Estimates, from a fitted model

Columns: ML-estimated longitudinal wave velocity [km/sec]; ML-estimated total thermal conductivity [W/(m K)]
LiBiTe2 [I-42d, no. 122] 2.7 0.76
TlAs2H5O8 3.3 1.1
NaYSi2O6 6.8 3.7
AsCo0.3LuNi0.7 4.5 3.9
CeNiAs3 4.6 2.1
Al0.08Cd2.98Fe1.92Cu0.02Si3O12 [Ia-3d] 6.9 4.7
Sb2SiZn [I-42d, no. 122] 4.5 12
ZrCrP [Pnma, no. 62] 6.9 7.6
AgS2 3.9 9
PrMgReO 4.5 5.9
Ca2.99Al0.16Mg0.01Si3Fe1.84O12 [Ia-3d, no. 230] 8 7.0
In3Al5O12 7.9 9
MnH2 6.1 13
Tb2CO4 [Pnma, no. 62] 5.4 2.8
Ce12Cr2Cu2SO22 5.6 2.3
Ca3Zn10Ag6Te12Se4 3.5 0.54
K3Ba2Cl3Br4 3.2 1.0
RbCl0.85I0.15 2.9 1.7
SrKSb 3.5 1.4
K4Ca6Si7Au4O28 5.3 2.1
V4PdSe8 3.7 2.3
Cu2PtO4 4.9 6.0
Ca2Ni8Ge3 5.3 16
K5LiSnIr3Au3 2.9 3.2